Estimated by a model fitted to DFT

surrogate r2SCAN meta-GGA gives Co migration by the interstitial mechanism in Ga2O3 (space group C2/m) (β-phase, charge 0) a migration barrier of 0.15 eV. ML-estimated r2SCAN meta-GGA gives As migration by the vacancy mechanism in ZrO2 (space group P21/c) (monoclinic, on O's site, paired with a vacancy of O, charge +1) a migration barrier of 2.58 eV. ML-estimated r2SCAN meta-GGA predicts that diffusion of oxygen-site arsenic via oxygen vacancies in HfSiO4 (space group I4_1/amd) (zircon-type, q = +1) has a migration barrier of 2.67 eV. surrogate HSE06 hybrid DFT predicts that diffusion of oxygen-site chlorine via oxygen vacancies in BeO (space group P6_3mc) (wurtzite, q = +3) has a migration barrier of 2.63 eV. ML-r2SCAN meta-GGA predicts that diffusion of nickel-site silver via nickel vacancies in NiSi2 (space group Fm-3m) (fluorite-type) has a migration barrier of 3.71 eV. estimated r2SCAN meta-GGA predicts that zinc hopping between interstitial positions in C (space group Fd-3m) (diamond-cubic, q = +2) has a migration barrier of 1.23 eV. surrogate r2SCAN meta-GGA gives Bi migration by the interstitial mechanism in ZrSiO4 (space group I41/amd) (zircon-type, charge +5) a migration barrier of 1.76 eV. ML-estimated r2SCAN meta-GGA gives diffusion of germanium-site tin via germanium vacancies in Ge (q = +1) a migration barrier of 1.12 eV. ML-estimated r2SCAN meta-GGA gives W migration by the interstitial mechanism in Al2O3 (space group C2/m) (θ-phase, charge +4) a migration barrier of 1.96 eV. estimated r2SCAN meta-GGA predicts that sulfur hopping between interstitial positions in SiC (space group F-43m) (3C, q = -2) has a migration barrier of 1.9 eV. ML-predicted r2SCAN meta-GGA gives diffusion of magnesium-site yttrium via magnesium vacancies in MgO (q = -1) a migration barrier of 2.72 eV. estimated r2SCAN meta-GGA predicts that Ni migration by the interstitial mechanism in SiGe (space group F-43m) (ordered zinc-blende, charge +1) has a migration barrier of 0.38 eV. surrogate HSE06 hybrid DFT gives palladium hopping between interstitial positions in ZnO (q = +2) a migration barrier of 1.08 eV. ML-estimated r2SCAN meta-GGA predicts that diffusion of gallium-site nickel via gallium vacancies in GaP (q = 0) has a migration barrier of 2.33 eV. estimated HSE06 hybrid DFT gives bromine hopping between interstitial positions in ZnTe (q = +1) a migration barrier of 0.93 eV. estimated r2SCAN meta-GGA predicts that boron hopping between interstitial positions in AlN (q = +1) has a migration barrier of 1.3 eV. ML-predicted HSE06 hybrid DFT gives Al migration by the interstitial mechanism in In2O3 (space group Ia-3) (bixbyite, charge +1) a migration barrier of 1.4 eV. surrogate r2SCAN meta-GGA predicts that Nb migration by the vacancy mechanism in TiC (space group Fm-3m) (rock-salt, on C's site, paired with a vacancy of C) has a migration barrier of 4.91 eV. ML-estimated r2SCAN meta-GGA gives beryllium hopping between interstitial positions in Sc2O3 (space group Ia-3) (bixbyite, q = +2) a migration barrier of 1.75 eV. surrogate r2SCAN meta-GGA gives Re migration by the interstitial mechanism in TiO2 (space group I41/amd) (anatase, charge +4) a migration barrier of 1.93 eV. ML-r2SCAN meta-GGA predicts that diffusion of nitrogen-site indium via nitrogen vacancies in TaN (space group P-6m2) (WC-type) has a migration barrier of 5.23 eV. surrogate r2SCAN meta-GGA predicts that manganese hopping between interstitial positions in GaN (q = +3) has a migration barrier of 1.29 eV. ML-predicted r2SCAN meta-GGA predicts that palladium hopping between interstitial positions in Si3N4 (space group P6_3/m) (β-phase, q = +1) has a migration barrier of 0.29 eV. surrogate r2SCAN meta-GGA predicts that potassium hopping between interstitial positions in SnO (space group P4/nmm) (tetragonal, q = +1) has a migration barrier of 0.57 eV.